Predictions of a model fitted to DFT for known or invented materials.

Task: estimate the ML-r²SCAN+rVV10 with HSE06 band edges result for the NaBr(100)/Si2CN4(100) heterojunction.
Answer: barrier height for holes going from the film to the substrate -0.28 eV

Task: estimate the ML-r2SCAN result for intermetallic Hf2CuZn2Al (space group #12).
Answer: shear elastic modulus 82 GPa

Task: estimate the ML-r2SCAN result for intermetallic PdSn2(211) surface (space group #140).
Answer: E_vac − EF 4.36 eV

Q: What does ML-r²SCAN+rVV10 give for CsCuPoTe3 (space group #19)?
A: The conduction-band effective mass is 0.38 m_0.